ML-r2SCAN+rVV10 predicts that a (10-11)-oriented Tl₂CaC₂O₆ surface (R-3m, #166) has an ionization potential (IP) of 5.63 eV.
ML-r2SCAN gives a (0001)-oriented Mo₂MgN₄H₂ surface (P-3m1, #164) an ionization potential (IP) of 1.97 eV.
ML-r2SCAN predicts that the (0001) surface of TlAcTeO6 (P-31c) has an ionization potential (IP) of 5.34 eV.
ML-r2SCAN+rVV10 predicts that a (001)-oriented NaSeH surface (P2₁/m, #11) has an ionization potential (IP) of 5.05 eV.
ML-r2SCAN gives a (102)-oriented BaSiP₂ surface (I-42d, #122) an ionization potential (IP) of 3.96 eV.
ML-r2SCAN predicts that the (100) surface of Li2BHCl4 (P4/mmm) has an ionization potential (IP) of 7.35 eV.
ML-r2SCAN+rVV10 gives a (001)-oriented HgBN₇ surface (Pnma, #62) an ionization potential (IP) of 6.62 eV.
ML-r2SCAN+rVV10 gives the (10-10) surface of B(OH)3 (P63/m) an ionization potential (IP) of 7.03 eV.
ML-r2SCAN gives the (301) surface of Ga24Ge5CO48 (P2/m) an ionization potential (IP) of 7.52 eV.
ML-r2SCAN+rVV10 predicts that a (211)-oriented ZrSn₂O₆ surface (P4₂/mnm, #136) has an ionization potential (IP) of 7.32 eV.
ML-r2SCAN gives a (001)-oriented Zr₂InSiN₅ surface (P4/nmm, #129) an ionization potential (IP) of 4.83 eV.
ML-r2SCAN gives a (101)-oriented CoMgFrF₆ surface (Imma, #74) an ionization potential (IP) of 6.35 eV.
ML-r2SCAN+rVV10 gives a (10-11)-oriented Si₃O₁₁P₂ surface (P-3c1, #165) an ionization potential (IP) of 8.17 eV.
ML-r2SCAN gives a (11-20)-oriented Zn₅TeS₄ surface (R3m, #160) an ionization potential (IP) of 5.45 eV.
ML-r2SCAN gives a (110)-oriented Mg₄Si₇O₁₈ surface (Cccm, #66) an ionization potential (IP) of 6.50 eV.
ML-r2SCAN predicts that the (110) surface of HgZnS2 (I-42d) has an ionization potential (IP) of 6.10 eV.
ML-r2SCAN+rVV10 predicts that the (001) surface of KInTe2 (C2/c) has an ionization potential (IP) of 5.19 eV.
ML-r2SCAN predicts that the (010) surface of ZnTiN2 (Pmc21) has an ionization potential (IP) of 5.54 eV.
ML-r2SCAN+rVV10 gives a (321)-oriented InLiBr₂ surface (I-42d, #122) an ionization potential (IP) of 5.66 eV.
ML-r2SCAN+rVV10 predicts that the (20-1) surface of C6H4BO2Cl (C2/c) has an ionization potential (IP) of 6.14 eV.
ML-r2SCAN gives a (11-1)-oriented BaTeF₆ surface (P2₁/c, #14) an ionization potential (IP) of 7.65 eV.
ML-r2SCAN gives the (0001) surface plane of lithium aluminum oxide (LiAlO₂) (R-3m, #166) an ionization potential (IP) of 4.03 eV.
ML-r2SCAN+rVV10 predicts that the (110) surface of BaPdPt2Se4 (P42/mnm) has an ionization potential (IP) of 4.43 eV.
ML-r2SCAN predicts that the (010) surface of AgScHfO4 (Pmc21) has an ionization potential (IP) of 6.22 eV.